Within ML-r²SCAN, the (21-31) surface of hexagonal La₂In intermetallic [P-6m2, #187] is found to have a surface energy σ of 0.83 J/m².
Within ML-r²SCAN, the (112) surface of LiHf3N4 [I4/mmm] is found to have a surface energy σ of 1.95 J/m².